Neural-network predictions for known or invented materials (not calculations):

Within ML-r²SCAN, Ag2Ru5PtAu4 (P-42m) is found to have an elastic modulus c11 of 296 GPa. BaSnNb2O8 (P2) was studied in ML-r²SCAN, where its elastic modulus c11 equals 189 GPa. Within ML-r²SCAN, Sr2Mn3Al15Au2 (P1) is found to have an elastic modulus c11 of 144 GPa. Within ML-r²SCAN, La3MgSc3S8 (R-3m) is found to have an elastic modulus c11 of 143 GPa. Within ML-r²SCAN, Ni2LiGa (P2_1/m) is found to have an elastic modulus c11 of 197 GPa. CaY7Sc2 (Immm) was studied in ML-r²SCAN, where its elastic modulus c11 equals 69 GPa. Ti4PtAg (P4/mmm) was studied in ML-r²SCAN, where its elastic modulus c11 equals 233 GPa. Within ML-r2SCAN+U, VS(NS3) (P21/c) is found to have an elastic modulus c11 of 64 GPa. BiTi2O5 (P2_1/m) was studied in ML-r2SCAN+U, where its elastic modulus c11 equals 184 GPa. Hf8Si2IrPt5Rh2 (Pmmm) was studied in ML-r²SCAN, where its elastic modulus c11 equals 278 GPa. Si10H14O3 (P2_1) was studied in ML-r2SCAN+rVV10, where its elastic modulus c11 equals 27 GPa. SiZn2Ga (Fm-3m) was studied in ML-r²SCAN, where its elastic modulus c11 equals 108 GPa. Sr3Ga2Ni6O13 (P2/c) was studied in ML-r2SCAN+U, where its elastic modulus c11 equals 201 GPa. Within ML-r²SCAN, Rh4HfGa3 (R-3m) is found to have an elastic modulus c11 of 288 GPa. Within ML-r²SCAN, Y10Mg9Cu3As6Pd7 (Cm) is found to have an elastic modulus c11 of 137 GPa. Within ML-r2SCAN+rVV10, C28H18Se6O10Zn2 (P-1) is found to have an elastic modulus c11 of 27 GPa. Within ML-r2SCAN+rVV10, C3H18As3K3O9S3 (R-3) is found to have an elastic modulus c11 of 27 GPa. CaCu2Zn5 (Immm) was studied in ML-r²SCAN, where its elastic modulus c11 equals 94 GPa. Zr5Si2Bi2 (Cmce) was studied in ML-r²SCAN, where its elastic modulus c11 equals 186 GPa. Ca2Au2SbP (P3m1) was studied in ML-r²SCAN, where its elastic modulus c11 equals 149 GPa. La6NiSb2 (P-62m) was studied in ML-r2SCAN+rVV10, where its elastic modulus c11 equals 77 GPa. Sr2MgRh4Ga3 (P-4m2) was studied in ML-r²SCAN, where its elastic modulus c11 equals 145 GPa. Sc4Ga (I4/m) was studied in ML-r²SCAN, where its elastic modulus c11 equals 98 GPa. Within ML-r²SCAN, La3In3PdCuAu (P-6) is found to have an elastic modulus c11 of 115 GPa. BaSrCaAs2 (Cmc2_1) was studied in ML-r2SCAN+rVV10 and r2SCAN, where its elastic modulus c11 equals 76 GPa. Sm(OH)2Br (P-1) was studied in ML-r²SCAN, where its elastic modulus c11 equals 78 GPa. Sc4CoCu2Au (R-3m) was studied in ML-r²SCAN, where its elastic modulus c11 equals 161 GPa. GaH6CrN10 (P21/c) was studied in ML-r2SCAN+rVV10, where its elastic modulus c11 equals 53 GPa. Within ML-r²SCAN, Zr2RhPtAl2 (P-6m2) is found to have an elastic modulus c11 of 245 GPa. Within ML-r²SCAN, BaLa2In2S7 (Pbam) is found to have an elastic modulus c11 of 99 GPa. Within ML-r²SCAN, Mg4ZnHf2 (Pmma) is found to have an elastic modulus c11 of 113 GPa. Ba2Pd4SnSi3 (P-4m2) was studied in ML-r²SCAN, where its elastic modulus c11 equals 133 GPa.